Al3Pb/a-ZrO2; ML-r²SCAN (remark: a learned potential made the glass); unrelaxed interfacial separation energy per unit area 1.54 J/m^2